Estimated by a model fitted to DFT

| compound | functional | remark | ideal work of separation [J m⁻²] |
|---|---|---|---|
| hexagonal Hf2S (10-10)/α-Pt2Si (112) stack | ML-estimated r2SCAN+rVV10 | - | 2.82 |
| F-43m AlSb(111)B on R-3m Bi4Te3(10-14) | ML-estimated r2SCAN+rVV10 | - | 0.93 |
| bcc Cr (100)/rhombohedral RbSmSe2 (10-11) stack | ML-estimated r2SCAN+rVV10 | this method failed a lab check: work of separation | 0.84 |
| hexagonal NiSb (0001)/InSe (0001) (P63/mmc) stack | ML-estimated r2SCAN+rVV10 | this method failed a lab check: work of separation | 1.56 |
| Pmmn CuTe(001) on P4/mmm NbIr(101) | ML-estimated r2SCAN+rVV10 | - | 1.44 |
| fcc Au (111)/cubic LuPd (110) stack | ML-estimated r2SCAN+rVV10 | - | 2.89 |
| tetragonal Ta5Ge3 (101)/orthorhombic Pd2B (101) stack | ML-estimated r2SCAN+rVV10 | - | 3.9 |
| P4/mbm YB4(100) on P63/mcm Sc5Si3(0001) | ML-estimated r2SCAN+rVV10 | - | 3.44 |
| pyrite CoS2 (100)/tetragonal Pd4Se (001) stack | ML-estimated r2SCAN+rVV10 | - | 1.87 |
| Sc (0001)/BaO-terminated cubic perovskite-type BaTiO3 (001) interface | ML-estimated r2SCAN+rVV10 | this method failed a lab check: a work of adhesion's change between two substrates | 1.35 |
| tetragonal TaO2 (100)/cubic SrTl (110) stack | ML-estimated r2SCAN+rVV10 | - | 0.94 |
| Fm-3m NdSb(100) on Pm-3n W(100) | ML-estimated r2SCAN+rVV10 | - | 2.51 |